In place of calculations or measurements, all entries below give a machine-learned model's estimate of what the named method would yield. Some random noise has been added.

Result for In on Si's site next to interstitial Zn in zinc-blende SiGe (F-43m, an ordered alloy), surrogate hybrid DFT (HSE06) level, binding energy E_b (neutral pair from neutral constituents, energy cost of separating the pair): about 1.4 eV.
For reference, the surrogate DFT (r2SCAN) solute segregation energy (energy with the dopant at its preferred interface site less that with it in the semiconductor) for the Al_Si substitutional defect at the boundary between Si(110) and a film of TaPt3 (remark: an idealized interface) is about -1.96 eV.
Note on C_O–Ni_i in theta-alumina: binding energy (energy released on pairing) for neutral defects with surrogate hybrid DFT (HSE06) is about 3.6 eV.
Entry for the Al_i defect at the Si(001) face beneath a layer of Ti (remark: an idealized interface): surrogate DFT (r2SCAN) interface segregation energy (referenced to the dopant inside the semiconductor, negative if the best interface site attracts it) = -2.3 eV.
System: Si_N-Ta_i in hexagonal BN; functional: surrogate hybrid DFT (HSE06); binding energy (positive if they attract) (between neutral defects): 3.9 eV.
